Neural-network predictions:

Calculations on 1L arsenene contacted by Td-WTe2 with ML-r2SCAN+rVV10 with HSE06 band edges (remark: this method failed a lab check) yield an electron barrier of 1.18 eV. Calculations on 1L SnS2 contacted by Y(0001) with ML-r2SCAN+rVV10 with HSE06 band edges (remark: this method failed a lab check) yield an electron barrier of 0.74 eV. Calculations on monolayer GeSe on Sb(0001) with ML-r2SCAN+rVV10 with HSE06 band edges (remark: this method failed a lab check) yield an electron barrier of 1.05 eV. With ML-r2SCAN+rVV10 with HSE06 band edges, we obtain for 1L GaSe contacted by Pd(110) (remark: this method failed a lab check) an electron barrier of 1.19 eV. With ML-r2SCAN+rVV10 with HSE06 band edges, we obtain for 1L SnSe2 contacted by VSe2 (remark: this method failed a lab check) an electron barrier of 0.26 eV. Calculations on 1L WSSe (S side down) contacted by Cu(110) with ML-r2SCAN+rVV10 with HSE06 band edges (remark: this method failed a lab check) yield an electron barrier of 0.42 eV. With ML-r2SCAN+rVV10 with HSE06 band edges, we obtain for 1L α-In2Se3 (tetrahedral In down) contacted by CoSi2(111) (remark: this method failed a lab check) an electron barrier of 0.77 eV. With ML-r2SCAN+rVV10 with HSE06 band edges, we obtain for monolayer α-In2Se3 (octahedral In down) on Bi(0001) (remark: this method failed a lab check) an electron barrier of -0.43 eV. Calculations on 1L ZrS2 contacted by HfSiS with ML-r2SCAN+rVV10 with HSE06 band edges (remark: this method failed a lab check) yield an electron barrier of 0.26 eV. Calculations on 1L GeS contacted by Td-MoTe2 with ML-r2SCAN+rVV10 with HSE06 band edges (remark: this method failed a lab check) yield an electron barrier of 1.64 eV. With ML-r2SCAN+rVV10 with HSE06 band edges, we obtain for monolayer HfS2 on Ti2CCl2 (remark: this method failed a lab check) an electron barrier of 0.25 eV. With ML-r2SCAN+rVV10 with HSE06 band edges, we obtain for 1L InSe contacted by Ni(111) (remark: this method failed a lab check) an electron barrier of 0.35 eV. Calculations on 1L MoSi2N4 contacted by Ti3C2Cl2 with ML-r2SCAN+rVV10 with HSE06 band edges (remark: this method failed a lab check) yield an electron barrier of 1.24 eV. Calculations on 1L WSSe (S side down) contacted by Ti2CCl2 with ML-r2SCAN+rVV10 with HSE06 band edges (remark: this method failed a lab check) yield an electron barrier of 0.72 eV. With ML-r2SCAN+rVV10 with HSE06 band edges, we obtain for 1L WSSe (S side down) contacted by Al(110) (remark: this method failed a lab check) an electron barrier of 0.31 eV. Calculations on 1L ZrS3 contacted by AuIn2(111) with ML-r2SCAN+rVV10 with HSE06 band edges (remark: this method failed a lab check) yield an electron barrier of 0.10 eV. Calculations on 1L GaSe contacted by Ta(111) with ML-r2SCAN+rVV10 with HSE06 band edges (remark: this method failed a lab check) yield an electron barrier of 1.78 eV. With ML-r2SCAN+rVV10 with HSE06 band edges, we obtain for 1L Bi2Te3 contacted by Y(0001) (remark: this method failed a lab check) an electron barrier of -0.68 eV. Calculations on 1L SnSe2 contacted by Nb2CS2 with ML-r2SCAN+rVV10 with HSE06 band edges (remark: this method failed a lab check) yield an electron barrier of 0.64 eV. Calculations on 1L SnSe2 contacted by TaS2 with ML-r2SCAN+rVV10 with HSE06 band edges (remark: this method failed a lab check) yield an electron barrier of 0.92 eV. With ML-r2SCAN+rVV10 with HSE06 band edges, we obtain for monolayer HfSe2 on Ir(111) (remark: this method failed a lab check) an electron barrier of 0.43 eV. Calculations on 1L InSe contacted by NbC(100) with ML-r2SCAN+rVV10 with HSE06 band edges (remark: this method failed a lab check) yield an electron barrier of -0.02 eV. Calculations on 1L MoSe2 contacted by Ta2Se with ML-r2SCAN+rVV10 with HSE06 band edges (remark: this method failed a lab check) yield an electron barrier of 0.29 eV. Calculations on 1L PtTe2 contacted by Os(0001) with ML-r2SCAN+rVV10 with HSE06 band edges (remark: this method failed a lab check) yield an electron barrier of 1.02 eV.